Q: What does ML-HSE06 give for F on the O site (FO) in KPr(SeO₄)₂ [P1̄] (remark: further charges may be stable; 4f levels left out)?
A: The (+1/0) defect level above the top of the valence band is 2.69 eV.

Q: What does ML-HSE06 give for F on the O site (FO) in Zr₂WO₇ [P2₁/c] (remark: further charges may be stable)?
A: The (+1/0) defect level above the top of the valence band is 3.67 eV.

Task: estimate the ML-DD-RSH-CAM result for Ta on N's site in Mg8B5N10I [Imma] (remark: further charges may be stable).
Answer: (+1/0) defect level above the top of the valence band 3.55 eV

Q: What does ML-DD-RSH-CAM give for F on the S site (FS) in cadmium sulfide (CdS) [F4̄3m] (remark: further charges may be stable)?
A: The (+1/0) defect level above the top of the valence band is 2.67 eV.

Q: What does ML-r²SCAN with HSE06 band edges give for a Rb interstitial (Rbᵢ) in RbKCaH₄ [I4mm] (remark: further charges may be stable)?
A: The (+1/0) defect level above the top of the valence band is 4.20 eV.

Task: estimate the ML-HSE06 result for O on the N site (ON) in CdZrN₂ [R3̄m] (remark: further charges may be stable).
Answer: (+1/0) defect level above the top of the valence band 2.33 eV

Task: estimate the ML-r²SCAN+rVV10 with HSE06 band edges result for Ag on Li's site in CaLiSb [P63/mmc] (remark: further charges may be stable).
Answer: (+1/0) defect level above the top of the valence band 0.01 eV

Task: estimate the ML-HSE06 result for Pr on the Cd site (PrCd) in Ag₂CdGeTe₃Se [Cm] (remark: further charges may be stable; 4f levels left out).
Answer: (+1/0) defect level above the top of the valence band 0.65 eV

Q: What does ML-r²SCAN+rVV10 with HSE06 band edges give for Sr on the Cs site (SrCs) in CsNaTe [P4/nmm] (remark: further charges may be stable)?
A: The (+1/0) defect level above the top of the valence band is 2.84 eV.

Task: estimate the ML-HSE06 result for Si on the N site (SiN) in C₄H₆AgN₃ [I4̄2d] (remark: further charges may be stable).
Answer: (+1/0) defect level above the top of the valence band 0.28 eV

Q: What does ML-HSE06 give for Mg on the Cd site (MgCd) in AgCd₂GaS₄ [Pmn2₁] (remark: further charges may be stable)?
A: The (+1/0) defect level above the top of the valence band is 0.01 eV.

Q: What does ML-HSE06 give for a S interstitial (Sᵢ) in NaLi₂AgS₂ [Ibam] (remark: further charges may be stable)?
A: The (+1/0) defect level above the top of the valence band is 0.23 eV.

Task: estimate the ML-DD-RSH-CAM result for a vacant O site (VO) in strontium selenate (SrSeO₄) [Pnma] (remark: further charges may be stable).
Answer: (+1/0) defect level above the top of the valence band 3.05 eV

Task: estimate the ML-r²SCAN with HSE06 band edges result for F on the O site (FO) in double perovskite Sr₂YSbO₆ (remark: further charges may be stable).
Answer: (+1/0) defect level above the top of the valence band 4.47 eV

Q: What does ML-DD-RSH-CAM give for Si on the Al site (SiAl) in Sr₃AlP₃ [Cmce] (remark: further charges may be stable)?
A: The (+1/0) defect level above the top of the valence band is 1.96 eV.

Task: estimate the ML-HSE06 result for a vacant O site (VO) in yttrium oxysulfide (Y₂O₂S) [P3̄m1] (remark: further charges may be stable).
Answer: (+1/0) defect level above the top of the valence band 2.91 eV

Task: estimate the ML-HSE06 result for a vacant F site (VF) in KGeClF₂ [P2₁/m] (remark: further charges may be stable).
Answer: (+1/0) defect level above the top of the valence band 2.74 eV

Q: What does ML-DD-RSH-CAM give for a P interstitial (Pᵢ) in ZnP₂O₄ [Imm2] (remark: further charges may be stable)?
A: The (+1/0) defect level above the top of the valence band is 3.37 eV.

Q: What does ML-HSE06 give for N on O's site in SrWO4 [P4/nbm] (remark: further charges may be stable)?
A: The (+1/0) defect level above the top of the valence band is 1.93 eV.

Task: estimate the ML-HSE06 result for interstitial H in Y2Mo4O15 [P21/c] (remark: further charges may be stable).
Answer: (+1/0) defect level above the top of the valence band 3.65 eV

Q: What does ML-HSE06 give for Mg on the Cu site (MgCu) in Cu₂ZnGeTe₃S [Cm] (remark: further charges may be stable)?
A: The (+1/0) defect level above the top of the valence band is 0.48 eV.

Task: estimate the ML-HSE06 result for a vacant P site (VP) in Ge₃As₂P [C2/m] (remark: further charges may be stable).
Answer: (+1/0) defect level above the top of the valence band 0.09 eV

Q: What does ML-DD-RSH-CAM give for the H interstitial (Hᵢ) in SrCaAl₄Te₈ [P422] (remark: further charges may be stable)?
A: The (+1/0) defect level above the top of the valence band is 1.25 eV.

Task: estimate the ML-DD-RSH-CAM result for a N-on-Ga antisite defect (NGa) in AcY₃GaBN₆ [P1̄] (remark: further charges may be stable).
Answer: (+1/0) defect level above the top of the valence band 1.46 eV

Task: estimate the ML-HSE06 result for a vacant Sn site (VSn) in Ca₂Sn₄O₉F₂ [C2/m] (remark: further charges may be stable).
Answer: (+1/0) defect level above the top of the valence band 1.39 eV

Q: What does ML-HSE06 give for Dy on the Ba site (DyBa) in BaMgBiF [P4/nmm] (remark: further charges may be stable; 4f levels left out)?
A: The (+1/0) defect level above the top of the valence band is 1.46 eV.

Task: estimate the ML-HSE06 result for a vacant O site (VO) in CaAl₂HfO₆ [I4₁/a] (remark: further charges may be stable).
Answer: (+1/0) defect level above the top of the valence band 4.18 eV

Q: What does ML-r²SCAN with HSE06 band edges give for F on the O site (FO) in zinc metagermanate (ZnGeO₃) [R3c] (remark: further charges may be stable)?
A: The (+1/0) defect level above the top of the valence band is 3.67 eV.

Task: estimate the ML-HSE06 result for Ca on the Cd site (CaCd) in CdZn₇Se₈ [F4̄3m] (remark: further charges may be stable).
Answer: (+1/0) defect level above the top of the valence band 0.01 eV

Task: estimate the ML-HSE06 result for O on the As site (OAs) in rhodium diarsenide (RhAs₂) [P2₁/c] (remark: further charges may be stable).
Answer: (+1/0) defect level above the top of the valence band 0.30 eV

Q: What does ML-r²SCAN with HSE06 band edges give for Zr on the Mg site (ZrMg) in Mg₃ZnO₄ [Pmmm] (remark: further charges may be stable)?
A: The (+1/0) defect level above the top of the valence band is 4.56 eV.

Task: estimate the ML-r²SCAN with HSE06 band edges result for vanadium on the Mg site in magnesium selenate (MgSeO₄) [Cmcm] (remark: further charges may be stable).
Answer: (+1/0) defect level above the top of the valence band 3.52 eV